(110)-oriented monoclinic As2Ni2O7 surface (C2/m), from the bulk band edges by ML-r2SCAN+U -> ionization potential 7.98 eV
amorphous Sn0.52Sb0.35Ge0.13 by ML-r2SCAN (remark: a learned potential made the glass) -> static dielectric constant ε_0 30.9